According to ML-DFT (r2SCAN), a (11-20)-oriented surface of hexagonal nickel gallium germanide (Ni3GaGe2) (P6/mmm) has a work function Φ of 4.55 eV.
According to ML-DFT-PBEsol, a (211)-oriented surface of cubic titanium zinc telluride (Ti6ZnTe) (Pm-3) has a work function Φ of 3.69 eV.